Neural-network predictions (not calculations):

According to ML-r2SCAN+rVV10, Ti2N(111) covered by Zn(0001) (remark: this method failed a lab check) has an ideal work of separation of 2.08 J/m².
At the ML-r2SCAN+rVV10 with HSE06 band edges level, P4/nmm NdOCl(001) on R-3 La4Ti3O12(10-14) (remark: 4f levels left out) shows an E_v(film) - E_v(substrate) of -0.80 eV.